Machine-learning estimates, not calculations

Task: estimate the ML-estimated r2SCAN+rVV10 result for Fm-3m HfC(100) on Immm Li2PdO2(011) (remark: this method failed a lab check: work of separation).
Answer: W$_{sep}$ 0.74 J/m^2

Task: estimate the ML-estimated r2SCAN+rVV10 result for LaPd$_{3}$ (100)/BaNb$_{7}$O$_{9}$ (001).
Answer: W$_{sep}$ 2.6 J/m^2

Q: What does ML-estimated r2SCAN+rVV10 give for Nb (100)/NbB (010)?
A: The W$_{sep}$ is 6.47 J/m^2.

Q: What does ML-estimated r2SCAN+rVV10 give for PrMg$_{2}$ (100)/KLaO$_{2}$ (0001) (remark: this method failed a lab check: work of separation)?
A: The W$_{sep}$ is 0.27 J/m^2.

Task: estimate the ML-estimated r2SCAN+rVV10 result for Cu(111) on PbWO4(001) (scheelite structure) (remark: this method failed a lab check: a work of adhesion's change between two substrates).
Answer: W$_{sep}$ 0.8 J/m^2

Q: What does ML-estimated r2SCAN+rVV10 give for ZnIn$_{2}$Te$_{4}$ (001)/InGaAs$_{2}$ (100) [zincblende (110)]?
A: The W$_{sep}$ is 0.62 J/m^2.

Q: What does ML-estimated r2SCAN+rVV10 give for V$_{2}$C (110)/LaNi$_{2}$ (100)?
A: The W$_{sep}$ is 3.94 J/m^2.

Task: estimate the ML-estimated r2SCAN+rVV10 result for K$_{2}$Te (110)/AlInAs$_{2}$ (100) [zincblende (110)].
Answer: W$_{sep}$ 0.59 J/m^2

Task: estimate the ML-estimated r2SCAN+rVV10 result for a film of Cd (0001) on TiO$_{2}$ (100) (rutile type) (remark: this method failed a lab check: a work of adhesion's change between two substrates).
Answer: W$_{sep}$ 0.5 J/m^2

Task: estimate the ML-estimated r2SCAN+rVV10 result for SmRh (110)/TaIr$_{3}$ (110).
Answer: W$_{sep}$ 4.15 J/m^2

Task: estimate the ML-estimated r2SCAN+rVV10 result for a film of La (001) on Al-ended 211 MAX-structured Nb$_{2}$AlC (0001) (remark: this method has passed no lab check, and failed one on pairs that react).
Answer: W$_{sep}$ 2.29 J/m^2

Q: What does ML-estimated r2SCAN+rVV10 give for Mo (100)/HfO$_{2}$ (001) [Pbca] (remark: this method failed a lab check: work of separation)?
A: The W$_{sep}$ is 2.21 J/m^2.